Neural-network predictions for materials that may not exist (not first-principles results).

Calculations on amorphous Si70Mg30 oxynitride with 7% N with ML-HSE06 (remark: a learned potential made the glass) yield an estimated band gap including tail states of 4.89 eV.